Machine-learning estimates for real and hypothetical materials (not calculations).

formula, functional, remark, barrier height Φ_Bn [eV]
P6/mmm VB2(10-11) on P42/mnm SnO2(110), ML-r²SCAN+rVV10 with HSE06 band edges, this method failed a lab check, -0.29
Ta2Se3(10-1)/Ag2BaSnSe4(100) interface, ML-r²SCAN+rVV10 with HSE06 band edges, this method failed a lab check, 0.57
Fm-3m TiN(100) on Fm-3m CaCl2(111), ML-r²SCAN+rVV10 with HSE06 band edges, this method failed a lab check, 1.17
TiAl(101)/Nd2O3(0001) interface, ML-r²SCAN+rVV10 with HSE06 band edges, this method failed a lab check; 4f levels left out, 1.14
MnIr(101)/GeF2(101) interface, ML-r²SCAN+rVV10 with HSE06 band edges, this method failed a lab check, 2.69
CuAu(110)/ilmenite-type CaSnO3(0001) interface, ML-r²SCAN+rVV10 with HSE06 band edges, this method failed a lab check, 1.38
Mo2GaC(0001)/GeS(100) interface, ML-r²SCAN+rVV10 with HSE06 band edges, this method failed a lab check, 0.49
P63/mmc Dy(10-10) on Fm-3m MgO(100), ML-r²SCAN+rVV10 with HSE06 band edges, this method failed a lab check; 4f levels left out, 1.86
"Pnma Co2Si(100) on P63mc InN(11-20), fit 2", ML-r²SCAN+rVV10 with HSE06 band edges, this method failed a lab check, -0.73
Nb6C5(021)/MgSe(100) interface, ML-r²SCAN+rVV10 with HSE06 band edges, this method failed a lab check, 0.45
Re(10-11)/HgI2(001) interface, ML-r²SCAN+rVV10 with HSE06 band edges, this method failed a lab check, 0.17
SrGa4(112)/PtF4(010) interface, ML-r²SCAN+rVV10 with HSE06 band edges, this method failed a lab check, 1.07